A fitted model's guesses for materials that may not exist (not simulated directly):

[ML-r2SCAN] U2Te3Pd3O12 [I-4]: predicted band gap = 0.65 eV
[ML-r2SCAN] CaZnF4 [I41/a]: bulk modulus = 83 GPa